Surrogate-model predictions

| formula | functional | remark | result |
|---|---|---|---|
| cubic FeSi(110) on orthorhombic Sr2GeSe4(100) | ML-predicted r2SCAN+rVV10 | - | work per unit area to separate the interface into two free surfaces 0.89 J/m2 |
| Cmmm Ta5B6(111) on Fm-3m ThP(100) | ML-predicted r2SCAN+rVV10 | - | work per unit area to separate the interface into two free surfaces 2.55 J/m2 |
| C2/m Ta2Te3(20-1) on F-43m GaAs(110) | ML-predicted r2SCAN+rVV10 | this method failed a lab check: work of separation | work per unit area to separate the interface into two free surfaces 0.26 J/m2 |
| tetragonal SrNb4O6(001) on trigonal SrZn2As2(0001) | ML-predicted r2SCAN+rVV10 | this method failed a lab check: work of separation | work per unit area to separate the interface into two free surfaces 1.05 J/m2 |
| tetragonal V3S(100) on cubic TbNiSb(100) | ML-predicted r2SCAN+rVV10 | this method failed a lab check: work of separation | work per unit area to separate the interface into two free surfaces 2.94 J/m2 |
| orthorhombic Pt2Ge3(001) on orthorhombic Ba2ZnBi2(110) | ML-predicted r2SCAN+rVV10 | this method failed a lab check: work of separation | work per unit area to separate the interface into two free surfaces 1.09 J/m2 |
| P21/m Nb2Se3(10-1) on Pbam Ca2SnO4(101) | ML-predicted r2SCAN+rVV10 | this method failed a lab check: work of separation | work per unit area to separate the interface into two free surfaces 0.95 J/m2 |
| cubic HfN(100) on orthorhombic InGaN2(010) [wurtzite (10-10)] | ML-predicted r2SCAN+rVV10 | this method failed a lab check: work of separation | work per unit area to separate the interface into two free surfaces 2.55 J/m2 |
| hexagonal Ti(0001) on tetragonal CuMnAs(001) | ML-predicted r2SCAN+rVV10 | - | work per unit area to separate the interface into two free surfaces 4.25 J/m2 |
| cubic TbAs(100) on cubic ZrOS(110) | ML-predicted r2SCAN+rVV10 | this method failed a lab check: work of separation | work per unit area to separate the interface into two free surfaces 0.96 J/m2 |
| monoclinic La2SiO5(10-1) on orthorhombic Sr3GeO(100) | ML-predicted r2SCAN+rVV10 | - | work per unit area to separate the interface into two free surfaces 0.89 J/m2 |
| I41md NbAs(103) on C2/c LaNbO4(22-1) | ML-predicted r2SCAN+rVV10 | this method failed a lab check: work of separation | work per unit area to separate the interface into two free surfaces 1.24 J/m2 |
| Pnma Ru2Si(001) on P-3m1 SrZn2P2(10-11) | ML-predicted r2SCAN+rVV10 | this method failed a lab check: work of separation | work per unit area to separate the interface into two free surfaces 1.61 J/m2 |
| rhombohedral RbTmO2(0001) on cubic Si(111) | ML-predicted r2SCAN+rVV10 | - | work per unit area to separate the interface into two free surfaces 0.5 J/m2 |
| Fm-3m CeO2(110) on P42/mnm CoF2(110) | ML-predicted r2SCAN+rVV10 | - | work per unit area to separate the interface into two free surfaces 0.86 J/m2 |
| cubic Rh(100) on hexagonal Ti5Si3(0001) | ML-predicted r2SCAN+rVV10 | - | work per unit area to separate the interface into two free surfaces 5.28 J/m2 |
| R-3m RbTmS2(10-11) on P4/nmm LaCuOSe(101) | ML-predicted r2SCAN+rVV10 | - | work per unit area to separate the interface into two free surfaces 0.83 J/m2 |
| orthorhombic Pt2Ge3(100) on monoclinic MgV2O6(001) | ML-predicted r2SCAN+rVV10 | this method failed a lab check: work of separation | work per unit area to separate the interface into two free surfaces 0.72 J/m2 |
| hexagonal YGa2(0001) on trigonal CaMg2Bi2(0001) | ML-predicted r2SCAN+rVV10 | this method failed a lab check: work of separation | work per unit area to separate the interface into two free surfaces 1.43 J/m2 |
| C2 Ni5Ge3(100) on P-421m BaS3(100) | ML-predicted r2SCAN+rVV10 | this method failed a lab check: work of separation | work per unit area to separate the interface into two free surfaces 2.01 J/m2 |
| film of Na(110) on LaInO3(010) (orthorhombic perovskite type) | ML-predicted r2SCAN+rVV10 | this method failed a lab check: a work of adhesion's change between two substrates | reversible work per unit area to separate the interface into two free surfaces 2.48 J/m2 |
| Immm V3B4(110) on Cmce Ba2PdF6(100) | ML-predicted r2SCAN+rVV10 | this method failed a lab check: work of separation | work per unit area to separate the interface into two free surfaces 1.54 J/m2 |
| tetragonal Y2BiO2(001) on cubic NbRh3(100) | ML-predicted r2SCAN+rVV10 | - | work per unit area to separate the interface into two free surfaces 3.46 J/m2 |
| Pm-3n Mo3Ge(100) on I-42d CuBSe2(110) | ML-predicted r2SCAN+rVV10 | this method failed a lab check: work of separation | work per unit area to separate the interface into two free surfaces 2.23 J/m2 |
| cubic VIr3(110) on orthorhombic CaTiO3(001) | ML-predicted r2SCAN+rVV10 | this method failed a lab check: work of separation | work per unit area to separate the interface into two free surfaces 2.55 J/m2 |
| hexagonal Nb3S4(10-10) on cubic BeTe(110) | ML-predicted r2SCAN+rVV10 | this method failed a lab check: work of separation | work per unit area to separate the interface into two free surfaces 0.86 J/m2 |
| F-43m InP(110) on R-3m Ge4As2Te7(0001) | ML-predicted r2SCAN+rVV10 | - | work per unit area to separate the interface into two free surfaces 0.26 J/m2 |
| orthorhombic AgCuS(010) on orthorhombic CaZrO3(010) | ML-predicted r2SCAN+rVV10 | - | work per unit area to separate the interface into two free surfaces 0.54 J/m2 |
| Pm-3m NbRh3(100) on P-3m1 SiTe2(0001) | ML-predicted r2SCAN+rVV10 | - | work per unit area to separate the interface into two free surfaces 2.81 J/m2 |
| trigonal SiTe2(0001) on cubic Si(110) | ML-predicted r2SCAN+rVV10 | this method failed a lab check: work of separation | work per unit area to separate the interface into two free surfaces 1.04 J/m2 |
| Cmc21 WP2(010) on P63/mmc La(0001) | ML-predicted r2SCAN+rVV10 | - | work per unit area to separate the interface into two free surfaces 2.97 J/m2 |
| film of Bi(0001) on Ni2B(112) (CuAl2 type) | ML-predicted r2SCAN+rVV10 | this method has passed no lab check, and failed one on pairs that react | reversible work per unit area to separate the interface into two free surfaces 1.86 J/m2 |